# ML estimates for real and hypothetical materials

Task: estimate the ML-r2SCAN meta-GGA result for orthorhombic IrUSc3O2 [Pmmm].
Answer: transport spin polarization Pt -20 %

Q: What does ML-r2SCAN meta-GGA give for tetragonal Ga2GdLaO6 [P4/mmm]?
A: The magnetic moment is 0.00 μ_B/atom.

Task: estimate the ML-r2SCAN meta-GGA result for hexagonal ScZnZr4N2 [P-6m2].
Answer: imaginary part of the interband dielectric function at 1 eV 36

Q: What does ML-r2SCAN meta-GGA give for orthorhombic Zn2IrCa3 [Pnma]?
A: The energy change from FM to the most stable non-FM ordering is 0 meV per magnetic atom.